Surrogate-model predictions

Within surrogate r2SCAN+rVV10, the CsCl-type TbZn (100)/tetragonal Zr3Si (100) interface is found to have a work of separation of 2.95 J/m².
Within surrogate r2SCAN+rVV10, the rhombohedral NaInSe2 (01-12)/trigonal SrMg2Sb2 (0001) interface is found to have a work of separation of 0.45 J/m².
Within surrogate r2SCAN+rVV10, Ibam Ti6Ge5(110) on Pm-3m LaZn(110) is found to have a work of separation of 2.49 J/m².
the orthorhombic Y3TaO7 (110)/orthorhombic GaO2H (100) interface was studied in surrogate r2SCAN+rVV10, where its work of separation equals 1.21 J/m².
Within surrogate r2SCAN+rVV10, a V (110)/Ta2O5 (110) stack (remark: this method failed a lab check: a work of adhesion's change between two substrates) is found to have a work of separation of 2.49 J/m².
Within surrogate r2SCAN+rVV10, the monoclinic Ni3Sn4 (100)/tetragonal AgAlSe2 (110) interface (remark: this method failed a lab check: work of separation) is found to have a work of separation of 1.39 J/m².
Within surrogate r2SCAN+rVV10, R-3m Y2C(0001) on R-3m PtCoO2(0001) is found to have a work of separation of 5.91 J/m².
Within surrogate r2SCAN+rVV10, the monoclinic NbAs2 (001)/monoclinic BiVO4 (010) interface (remark: this method failed a lab check: work of separation) is found to have a work of separation of 1.91 J/m².